Crystal; Functional; Remark; Energy of formation ΔE_f [eV/atom]
amorphous Ba₀.₅₆Si₀.₃₄W₀.₁O₁.₅₄; ML-r2SCAN+rVV10; a learned potential made the glass; -3.11
amorphous Hf79Pt21 oxide; ML-r2SCAN+rVV10; a learned potential made the glass; -3.26
amorphous B₀.₄₈Hf₀.₂₇Ta₀.₂₅O₁.₈₈₅; ML-r2SCAN+rVV10; a learned potential made the glass; -2.97
amorphous strontium aluminum oxynitride (Al/(Sr+Al) = 0.06, N/(N+O) = 0.66); ML-r2SCAN+rVV10; a learned potential made the glass; -1.47